Estimates, from a fitted model

ML-estimated band gap [eV]:
GeSb, 0.63
Cs0.3Rb0.7Pb2Cl5, 4.29
ZnCu1.8Au0.2SiS4, 2.89
Rb0.96Cs0.04I (Fm-3m), 5.87
Rb0.8Cs1.2MgGe3Se8, 2.20
Hf0.2Ti0.8Se2, 0.09
GeH2, 4.64
As1.9P0.1O5, 4.03
Ti3Nd2CaO10, 3.35
MoNi2O6, 1.16
LaO0.094N0.846, 1.44
Lu0.89Tm0.11VO4 (I41/amd), 3.74
GaCd2KSe4, 2.18
Rb3Ta2LuS11, 2.19
Hf3Ba9Ge2Se19, 1.69
InNdAs2, 0.53
Cd0.7Co0.3O, 1.95
Ni2HgGeS0.37Se3.63, 1.00
ZrCs2Br2F4, 4.98
Pb0.5Ba0.5Se (Fm-3m), 1.48
LuScEu2O6, 3.52
LiAs3SnO9, 4.30
Li0.92Cs0.08I, 5.93
KB15, 0.58